Properties predicted by machine learning for possibly hypothetical materials (not first-principles results).

Formula & Space group & Theory & Conduction-band effective mass [m_e] \\
\hline
CaMg3Ti4O12 & Im-3 & ML-r2SCAN+U & 0.93 \\
BaTlCO3 & No. 15 & ML-r2SCAN meta-GGA & 0.87 \\
Ra3CaSc8Te16 & P1 & ML-r2SCAN+rVV10 & 0.75 \\
Sr2ZrF8 & I-42m & ML-r2SCAN meta-GGA & 12.6 \\
LaPO4 & P213 & ML-r2SCAN meta-GGA & 36 \\
NaBa6Nb(BO3)6 & No. 148 & ML-r2SCAN+rVV10 & 11.3 \\
K3LaPo2O7 & No. 194 & ML-r2SCAN meta-GGA & 0.96 \\
Pb4(C2O4)(PO4)2 & P21/c & ML-r2SCAN meta-GGA & 2.56 \\